# Machine-learning estimates (not calculations)

ML-r²SCAN gives Li3Y2Hf7As3P3 (space group P21/m) an ε2 at 0.75 eV excluding the intraband (Drude) term of 26. ML-r²SCAN+rVV10 predicts that trigonal Mo₁₁Zn₅Na₆N₂₂ (space group P3m1, No. 156) has an ε2 at 0.5 eV excluding the intraband (Drude) term of 7. ML-r²SCAN predicts that orthorhombic IrGaGe₂ (space group Pmn2₁, No. 31) has an ε2 at 1.5 eV excluding the intraband (Drude) term of 16. ML-r²SCAN+U gives the (103) surface of BaPr2NiO5 (space group Immm) a direction-averaged surface stress (tensile positive) of 1.0 N/m. ML-r²SCAN predicts that orthorhombic NiBiTe (space group Pmn2₁, No. 31) has a ρ_calc of 10 g/cm3. ML-r²SCAN gives monoclinic BaNdSi₄Ag₄ (space group P2/c, No. 13) a stiffness matrix element C11 of 133 GPa. ML-HSE gives monoclinic Cd₂NaKP₂ (space group P2/m, No. 10) a predicted direct gap Eg^dir of 1.0 eV. ML-r²SCAN+rVV10 gives monoclinic TiCa₂S₄ (space group P2₁/m, No. 11) a bulk modulus of 40 GPa. ML-DD-r²SCANH with spin-orbit coupling gives monoclinic K₃GeSb₃I₁₄ (space group P2/c, No. 13) a DD-r2SCANH minimum direct gap minus fundamental gap of 0.03 eV. ML-r²SCAN+rVV10 gives face-centered cubic Au (111) on a cubic CsPbCl₃ (110) substrate an interfacial dipole energy of 0.4 eV. ML-r²SCAN predicts that orthorhombic RhNiGa (space group Imm2, No. 44) has an absorption cross section per unit volume of a small sphere in water from 700 to 1350 nm of 4.4 μm²/μm³. ML-r²SCAN predicts that LiSrN (space group P42/mmc) has a splitting between the lowest and second-lowest conduction bands of 1.4 eV. ML-r²SCAN + spin-orbit coupling predicts that trigonal BiCs₁₀Br₁₃ (space group P31c, No. 159) has a r2SCAN band gap with spin-orbit coupling of 3.3 eV. ML-r²SCAN+rVV10 predicts that cubic GaN (110) on a tetragonal ZnSnP₂ (110) substrate has an interfacial dipole energy of -0.3 eV. ML-r²SCAN predicts that Ca3HgO4 (space group Pmmn) has a cohesion energy of 4.7 eV per atom. ML-DD-r²SCANH with spin-orbit coupling predicts that tetragonal RhPtLiO₄ (space group P4₁22, No. 91) has a DD-r2SCANH minimum direct gap minus fundamental gap of 0.01 eV. ML-r²SCAN+U gives orthorhombic V₃AlO₆ (space group Cmmm, No. 65) a predicted volumetric deformation potential of the energy gap of 1.8 eV. ML-GW (G0W0@r²SCAN) gives orthorhombic NbAl₃Ba₃Si₂O₁₄ (space group Cmc2₁, No. 36) a predicted direct gap Eg^dir of 6.7 eV. ML-r²SCAN gives tetragonal Ho₈Be₇CoSi₆Pt₂ (space group P4mm, No. 99) an interconnect figure of merit ρλ of 35 ×10⁻¹⁶ Ω m². ML-r²SCAN with HSE06 band edges gives the diamond (111)/HfNi₂Si₂ interface (remark: this method failed a lab check) a Schottky barrier to the valence band of 1.0 eV. ML-r²SCAN gives Ti6InAs2 (space group P-62m) an average interband ε₂ between 800 and 2500 nm of 42. ML-r²SCAN gives AlCrN2 (space group I-42d) a VLT (10 nm film) of 61 %. ML-r²SCAN gives tetragonal TiGaMn₆C₂ (space group P4/mmm, No. 123) a θD of 532 K. ML-r²SCAN gives YPdGe (space group P213) a bulk-to-shear modulus ratio of 3.8. ML-r²SCAN gives orthorhombic AuMg₂N (space group Cmcm, No. 63) a stiffness matrix element C66 of 42 GPa. ML-r²SCAN+U+rVV10 gives monoclinic MoCoGeO₆ (space group P2₁, No. 4) a largest site-resolved magnetic moment of 2.6 μB. ML-r²SCAN predicts that monoclinic AgBO₂ (silver metaborate) (space group P2₁, No. 4) has a stiffness matrix element C66 of 24 GPa. ML-r²SCAN+rVV10 shifted to the HSE06 gap gives Na2NpI6 (space group R-3) a direct-transition absorption coefficient α(589 nm) of 0 per μm. ML-r²SCAN+rVV10 and r²SCAN gives trigonal Re₂Co₃O₁₀ (space group P3₂21, No. 154) a maximum e31,f of 0.19 C m⁻². ML-r²SCAN+rVV10 predicts that orthorhombic NpZnRbSe₃ (space group Cmcm, No. 63) has a cohesion energy of 4.0 eV per atom. ML-r²SCAN gives La2TaON3 (space group Immm) an effective LO phonon energy ħω_LO of 61 meV. ML-r²SCAN+rVV10 with HSE06 band edges predicts that Im-3m Mo(111) on P-3m1 HfSe2(0001) (remark: this method failed a lab check) has a Schottky barrier to the valence band of 0.8 eV.